{"formula": "In5Rh6F (indium rhodium fluoride)", "sg": "Immm", "xc": "ML-r2SCAN", "ωp,max [eV]": 4.45}
{"formula": "Nb-Ni-Pd compound Nb2NiPd", "sg": "P4/mmm", "xc": "ML-r2SCAN", "ωp,max [eV]": 6.51}
{"formula": "LaAuSi2", "sg": "Cmcm", "xc": "ML-r2SCAN", "ωp,max [eV]": 4.29}
{"formula": "Nb8Bi2S (niobium bismuth sulfide)", "sg": "C2/m", "xc": "ML-r2SCAN", "ωp,max [eV]": 2.67}
{"formula": "Ti-W-Fe-Be compound TiWFe3Be", "sg": "P6_3mc", "xc": "ML-r2SCAN", "ωp,max [eV]": 2.29}
{"formula": "PrMnCoSi2 (praseodymium manganese cobalt silicide)", "sg": "R3m", "xc": "ML-r2SCAN", "ωp,max [eV]": 2.81}
{"formula": "Sr-Pd-Cu compound SrPd2Cu3", "sg": "P6/mmm", "xc": "ML-r2SCAN", "ωp,max [eV]": 5.53}
{"formula": "Ta5Ru4Mg2", "sg": "C2/m", "xc": "ML-r2SCAN", "ωp,max [eV]": 3.36}
{"formula": "Sc-V-Fe compound ScV3Fe4", "sg": "Pmmm", "xc": "ML-r2SCAN", "ωp,max [eV]": 4.52}
{"formula": "La2Ta2In5Mo2Au3", "sg": "P6/m", "xc": "ML-r2SCAN", "ωp,max [eV]": 2.79}
{"formula": "Mg5In2Al", "sg": "I4/mmm", "xc": "ML-r2SCAN", "ωp,max [eV]": 7.93}
{"formula": "Zr5Si (zirconium silicide)", "sg": "Cmmm", "xc": "ML-r2SCAN", "ωp,max [eV]": 3.42}
{"formula": "Ba3Os2S7 (barium osmium sulfide)", "sg": "I4/mmm", "xc": "ML-r2SCAN", "ωp,max [eV]": 3.30}
{"formula": "Ba-Ni-Au compound BaNi2Au2", "sg": "Cmcm", "xc": "ML-r2SCAN", "ωp,max [eV]": 3.25}
{"formula": "La2CuAu3Ag4", "sg": "P-4m2", "xc": "ML-r2SCAN", "ωp,max [eV]": 4.73}
{"formula": "Y4Pd3Sn", "sg": "Pmm2", "xc": "ML-r2SCAN", "ωp,max [eV]": 4.02}
{"formula": "YLaMgAg", "sg": "P4mm", "xc": "ML-r2SCAN", "ωp,max [eV]": 3.46}
{"formula": "YTiRuGe2 (yttrium titanium ruthenium germanide)", "sg": "I-4m2", "xc": "ML-r2SCAN", "ωp,max [eV]": 3.23}
{"formula": "Li-Cu-Be-Al compound LiCuBe6Al", "sg": "R3m", "xc": "ML-r2SCAN", "ωp,max [eV]": 5.61}
{"formula": "Nb10Ga6B (niobium gallium boride)", "sg": "P-31m", "xc": "ML-r2SCAN", "ωp,max [eV]": 3.84}
{"formula": "PdWSi (palladium tungsten silicide)", "sg": "Pnma", "xc": "ML-r2SCAN", "ωp,max [eV]": 3.12}
{"formula": "La4HSe2S", "sg": "P2/m", "xc": "ML-r2SCAN+rVV10", "ωp,max [eV]": 3.23}
{"formula": "CaLaPt2", "sg": "Amm2", "xc": "ML-r2SCAN", "ωp,max [eV]": 4.64}
{"formula": "CMo14Cr", "sg": "P4/mmm", "xc": "ML-r2SCAN", "ωp,max [eV]": 6.18}